Surrogate-model predictions

Formula, Method, Remark, Result
TiN(001) on NbSi2(0001) (C40 structure), ML-r2SCAN+rVV10, "this method has passed no lab check, and failed one on pairs that react", reversible work per unit area to separate the interface into two free surfaces 2.25 J/m²
film of trigonal HfS₂(0001) on trigonal AlPO₄(0001), ML-r2SCAN+rVV10, -, work per unit area to separate the interface into two free surfaces 0.2 J/m²
film of hexagonal Ti₂GaC(0001) on rhombohedral LaAlO₃(0001), ML-r2SCAN+rVV10, this method failed a lab check: work of separation, work per unit area to separate the interface into two free surfaces 2.02 J/m²
film of orthorhombic SrHfO₃(010) on tetragonal Cu₂CdGeSe₄(001), ML-r2SCAN+rVV10, -, work per unit area to separate the interface into two free surfaces 0.89 J/m²
R-3m Sb(01-15) on R-3m Sb2Te3(0001), ML-r2SCAN+rVV10, this method failed a lab check: work of separation, work per unit area to separate the interface into two free surfaces 0.24 J/m²
film of fcc Au(100) on hexagonal PtSn(101̄0), ML-r2SCAN+rVV10, -, work per unit area to separate the interface into two free surfaces 1.94 J/m²
R32 Ni3Se2(10-11) on Pnma FeB(210), ML-r2SCAN+rVV10, -, work per unit area to separate the interface into two free surfaces 1.92 J/m²
Pm-3m VIr3(111) on I4/mmm Gd2BiO2(001), ML-r2SCAN+rVV10, -, work per unit area to separate the interface into two free surfaces 3.51 J/m²
film of tetragonal Hf₂Si(101) on tetragonal MoSi₂(001), ML-r2SCAN+rVV10, -, work per unit area to separate the interface into two free surfaces 3.74 J/m²
film of tetragonal InBi(001) on cubic Ta₃Al₂C(100), ML-r2SCAN+rVV10, -, work per unit area to separate the interface into two free surfaces 2.15 J/m²
Pm-3m VTc(111) on Pmmn Ag3Sn(001), ML-r2SCAN+rVV10, -, work per unit area to separate the interface into two free surfaces 3.09 J/m²
film of L12 CuAu₃(111) on cubic Fe(110), ML-r2SCAN+rVV10, -, work per unit area to separate the interface into two free surfaces 3.57 J/m²
film of hexagonal La(0001) on cubic TmMg(100), ML-r2SCAN+rVV10, -, work per unit area to separate the interface into two free surfaces 2.02 J/m²
film of trigonal MgCl₂(0001) on orthorhombic Ba₂ZnAs₂(110), ML-r2SCAN+rVV10, -, work per unit area to separate the interface into two free surfaces 0.23 J/m²
film of trigonal CaSb₂O₆(101̄1) on tetragonal KAgO(110), ML-r2SCAN+rVV10, -, work per unit area to separate the interface into two free surfaces 1.2 J/m²
Pm-3m K3AuO(110) on Pnma YAlO3(100), ML-r2SCAN+rVV10, -, work per unit area to separate the interface into two free surfaces 1.43 J/m²